crystal	symmetry	system	method	remark	ionisation energy [eV]
Na2Be2Se3(10-2) surface	P21/c	-	ML-r2SCAN meta-GGA	-	4.91
Al2HfSe5(001) surface	P21/m	-	ML-r2SCAN+rVV10	-	5.98
CuNRhF4(010) surface	Cc	-	ML-r2SCAN+U	-	7.26
In13Ga14Sn2P27(01-15) surface	R3	-	ML-r2SCAN+rVV10	-	5.05
Sr4LaSbSe4	I4/mmm	(001) surface	ML-r2SCAN+rVV10	-	3.49
SrMnSbF	P4/nmm	(101) surface	ML-r2SCAN meta-GGA	-	3.51
C14H34N4O4(1-10) surface	P-1	-	ML-r2SCAN meta-GGA	-	5.38
MgZrO3	R-3	(0001) surface	ML-r2SCAN meta-GGA	-	6.09
Ga5Sb3O12(110) surface	Ia-3d	-	ML-r2SCAN meta-GGA	-	5.94
Zn2B2O5(001) surface	Pbam	-	ML-r2SCAN+rVV10	-	6.71
KAlS2(100) surface	C2/c	-	ML-r2SCAN+rVV10	-	5.23
HgMo3Se6(10-14) surface	R3m	-	ML-r2SCAN+rVV10	-	5.06
KSr2LaF8(100) surface	I4/mmm	-	ML-r2SCAN meta-GGA	-	7.96
La3NiGaS7(11-20) surface	P63	-	ML-r2SCAN meta-GGA	-	4.21
OsGaS(010) surface	P21/c	-	ML-r2SCAN+rVV10	-	4.94
Cs4AgBiTe(11-20) surface	R3m	-	ML-r2SCAN meta-GGA	-	2.26
Fr2PbO2(010) surface	P-1	-	ML-r2SCAN meta-GGA	-	2.99
Sr2TiSnO6	Fm-3m	(111) surface	ML-r2SCAN meta-GGA	-	4.76
MgSi7C7(010) surface	Pc	-	ML-r2SCAN meta-GGA	-	4.79
CaAg2SnTe4(001) surface	P-42m	-	ML-r2SCAN meta-GGA	-	5.44
Sn2GePd3S12(001) surface	Pm	-	ML-r2SCAN+rVV10	-	5.91
BaSrCu2S3(110) surface	Pnma	-	ML-r2SCAN meta-GGA	-	3.78
C30H30O6S2	C2	(30-1) surface	ML-r2SCAN+rVV10	-	5.26
FeV2S4(110) surface	P1	-	ML-r2SCAN+rVV10	-	5.43
BaNdGaO4(102) surface	P212121	-	ML-r2SCAN+U	4f levels left out	4.96
Ba2MnO4(001) surface	I4/mmm	-	ML-r2SCAN meta-GGA	-	3.00
ThCoBi	F-43m	(110) surface	ML-r2SCAN meta-GGA	-	3.60
Pr3Bi3MoO12	C2/c	(31-3) surface	ML-r2SCAN meta-GGA	4f levels left out	5.63
Cs2MgGeTe4(101) surface	P-1	-	ML-r2SCAN+rVV10	-	4.42
CaFe2O4	C2/m	(201) surface	ML-r2SCAN meta-GGA	-	4.86
ZnAl2Sn3O10(010) surface	Amm2	-	ML-r2SCAN meta-GGA	-	7.21
MgGa2CuSi3N7	P-1	(01-1) surface	ML-r2SCAN meta-GGA	-	4.45